Estimates, from a fitted model

Columns: ML-estimated forbidden gap [eV]; ML-estimated thermal conductivity [W m⁻¹ K⁻¹]; ML-estimated indentation hardness [GPa]; ML-estimated average volume per atom [Å³]
K3SrMnN3 is 0.86 2.0 2.29 21
Ca0.8Sr0.2O is 6.27 8 6.1 14.5
Na3InO3 (C2/c) is 3.16 3.7 2.87 14.9
Ba2MnSe2S6O is 1.94 1.0 1.97 25
SI2 (sulfur diiodide) is 2.03 1.3 0.66 37
Tl2SnBr6 is 2.80 0.48 0.58 32
Ge2Te4Pb is 0.47 0.60 1.05 31
Si0.99Mo0.01H3I is 4.56 2.3 1.07 19.8
Rb2NaVCl6 is 2.60 1.0 1.38 26
CsTi0.72W1.28O6 is 3.27 1.3 5.4 15.6
As0.17P0.83 is 0.17 13 4.23 19.9
HfO1.8S0.2 is 4.62 4.9 10.8 12.2
KAg2PO4 is 3.16 1.2 2.61 14.4
Ag3WO4F is 2.93 0.9 1.98 14.5
Cd3Sn1.6Bi1.4Se8 is 1.21 0.54 1.40 27
BaLaI5 is 3.52 0.48 0.78 41
AgGa0.5In0.5S2 is 2.24 1.0 2.08 23
SrNiAs0.3C1.7O6 is 3.95 2.4 4.16 11.3
Cs3Re3Se4I4 is 1.43 0.56 1.02 37
CsBa2V3O10 is 2.88 1.3 3.24 18.0
Cs3Nb6Hg3SbSe21 is 1.38 0.46 1.55 29
Ba3W1.9Ru0.1O9 is 2.87 1.9 4.86 14.8
Pr0.01Ho0.99N is 1.79 8 15.1 14.4
NdYO3 is 5.39 2.5 7.4 14.7
Li2S8Sn3Zn is 2.11 1.6 2.64 21
BaBiAs2O6 (P21) is 3.10 1.2 3.21 16.5
MnTe1.9S0.1 is 0.77 1.4 1.82 27
TlAg4Se3 is 0.67 0.46 0.52 23
Ti0.4Hf0.6O2 is 3.57 3.9 9.3 11.3
SrAg2SiTe4 is 1.13 0.52 1.45 30
GdFe2Sb0.15Bi0.85O6 is 1.97 2.4 7.0 12.0
CsLi2BiS3 is 2.09 0.60 1.21 25